formula & theory & remark & φBn [eV] \\
\hline
TaNi2Ga on ZnO(0001) & ML-r2SCAN with HSE06 band edges & this method failed a lab check & -0.74 \\
interface between Y₅Ge₃ and Si(001) & ML-r2SCAN with HSE06 band edges & this method failed a lab check & 0.13 \\
interface between RhGa and InAlP₂(001) & ML-r2SCAN with HSE06 band edges & this method failed a lab check & 1.16 \\
ScCu2Ga on Si(111), with segregated Ge & ML-r2SCAN with HSE06 band edges & this method failed a lab check & 0.24 \\